{"formula": "CaGaNi", "sg": "P4/nmm, tetragonal", "xc": "ML-r2SCAN", "formation energy with spin-orbit coupling [eV/atom]": -0.4}
{"formula": "AgCsPRb", "sg": "P2_1/m, monoclinic", "xc": "ML-r2SCAN+SOC", "valence spin splitting coefficient α [eV Å]": 0.000}
{"formula": "AlBiMgS4", "sg": "Imma, orthorhombic", "xc": "ML-r2SCAN shifted to the HSE06 gap", "birefringence at long wavelengths": 0.06}
{"formula": "CuIn2Pd9", "sg": "P4/mmm, tetragonal", "xc": "ML-r2SCAN", "resistivity times mean free path along best axis [×10⁻¹⁶ Ω m²]": 11}